Properties predicted by machine learning (not calculations):

When SrVO3 on 3C-SiC(001) is calculated with ML-r2SCAN with HSE06 band edges (remark: this method failed a lab check), the electron barrier height is 0.37 eV.
We ran ML-r2SCAN with HSE06 band edges on Au2Bi on AlN(000-1) (remark: this method failed a lab check) and found that its electron barrier height is 3.52 eV.
When Ta2B on a F-terminated diamond (001) substrate is calculated with ML-r2SCAN with HSE06 band edges (remark: this method failed a lab check), the electron barrier height is 0.85 eV.
When RuAl on a ZnO (0001) substrate is calculated with ML-r2SCAN with HSE06 band edges (remark: this method failed a lab check), the electron barrier height is -0.65 eV.
We ran ML-r2SCAN with HSE06 band edges on ScPd on an InAlP2 (001) substrate (remark: this method failed a lab check) and found that its electron barrier height is 0.86 eV.
We ran ML-r2SCAN with HSE06 band edges on Ti3Sb on a diamond (001) substrate (remark: this method failed a lab check) and found that its electron barrier height is 3.70 eV.
When Yb on an O-terminated diamond (001) substrate is calculated with ML-r2SCAN with HSE06 band edges (remark: this method failed a lab check), the electron barrier height is 4.23 eV.
When WB on an AlGaN2 (000-1) substrate is calculated with ML-r2SCAN with HSE06 band edges (remark: this method failed a lab check), the electron barrier height is 1.27 eV.
We ran ML-r2SCAN with HSE06 band edges on Zr5Si3 on Ge(001) (remark: this method failed a lab check) and found that its electron barrier height is 0.50 eV.
When PtSn4 on a 6H-SiC (000-1) substrate is calculated with ML-r2SCAN with HSE06 band edges (remark: this method failed a lab check), the electron barrier height is 2.08 eV.
When Pt3Ga on Cd2SeTe(110) is calculated with ML-r2SCAN with HSE06 band edges (remark: this method failed a lab check), the electron barrier height is 0.03 eV.
When VRh on GaAs(001) is calculated with ML-r2SCAN with HSE06 band edges (remark: this method failed a lab check), the electron barrier height is 0.62 eV.